Estimates for ideal, clean interfaces

Formula  Theory  Remark  Result
film of tetragonal InGaAs2 (100) [zincblende (110)] on hexagonal InN (11-20)  ML-predicted r2SCAN+rVV10  -  interface separation energy 1.1 J m-2
film of trigonal MgAl2C2 (10-11) on tetragonal SnO2 (110)  ML-predicted r2SCAN+rVV10  -  interface separation energy 1.7 J m-2
Os (0001) in contact with B-terminated ReB2 (0001)  ML-predicted r2SCAN+rVV10  this method has passed no lab check, and failed one on pairs that react  work of interfacial separation per unit area 4.6 J m-2
I4/mcm Hf2Si(001) on Fm-3m ThSe(100)  ML-predicted r2SCAN+rVV10  -  interface separation energy 2.2 J m-2